ML estimates:

[ML-r²SCAN] GdSi2–3C-SiC(110) interface: specific interface energy γ_i = 1.83 J m-2